Estimated by a model fitted to DFT

* SiO2(101) [I-42d] with a cubic YPd3(111) overlayer: ML-r²SCAN+rVV10 (remark: this method failed a lab check: work of separation) work of interfacial separation 2.4 J/m²
* R-3m PdCoO2(01-15) on P63mc AlN(11-20): ML-r²SCAN+rVV10 (remark: this method failed a lab check: work of separation) work of interfacial separation 2 J/m²
* cubic YMg(100) with a cubic TiIr3(100) overlayer: ML-r²SCAN+rVV10 work of interfacial separation 4.7 J/m²
* P4/mmm MnPd(001) on Fm-3m NaCl(100): ML-r²SCAN+rVV10 (remark: this method failed a lab check: work of separation) work of interfacial separation 0.6 J/m²
* Pb(001)/rutile-structured SiO2(110) interface: ML-r²SCAN+rVV10 (remark: this method failed a lab check: a work of adhesion's change between two substrates) work of separation (WoS) 0.5 J/m²
* hexagonal BaAg5(10-10) with a fcc Au(111) overlayer: ML-r²SCAN+rVV10 work of interfacial separation 2.1 J/m²
* cubic YH2(110) with a hexagonal NiAs(10-10) overlayer: ML-r²SCAN+rVV10 work of interfacial separation 2.6 J/m²
* rhombohedral Pt2Te3(0001) with an AlB2-type YSi2(11-20) overlayer: ML-r²SCAN+rVV10 work of interfacial separation 0.7 J/m²
* cubic CdF2(111) with a rhombohedral YOF(01-12) overlayer: ML-r²SCAN+rVV10 work of interfacial separation 1.6 J/m²
* β-W(100) with a bcc Na(111) overlayer: ML-r²SCAN+rVV10 work of interfacial separation 1.6 J/m²
* Fm-3m Cu(100) on P-4m2 InGaAs2(100) [zincblende (110)]: ML-r²SCAN+rVV10 (remark: this method failed a lab check: work of separation) work of interfacial separation 1.7 J/m²
* C2/m Nb6C5(11-1) on P63/mmc Lu(10-10): ML-r²SCAN+rVV10 work of interfacial separation 4.1 J/m²
* rhombohedral NiS(11-20) with an orthorhombic CuTe(001) overlayer: ML-r²SCAN+rVV10 work of interfacial separation 0.4 J/m²
* tetragonal NbP(103) with an α-Ta(100) overlayer: ML-r²SCAN+rVV10 work of interfacial separation 4.1 J/m²
* cubic K2PtCl6(111) with a hexagonal BN(0001) overlayer: ML-r²SCAN+rVV10 work of interfacial separation 0.3 J/m²
* orthorhombic Bi2O2S(021) with a tetragonal Ti5Te4(110) overlayer: ML-r²SCAN+rVV10 (remark: this method failed a lab check: work of separation) work of interfacial separation 0.8 J/m²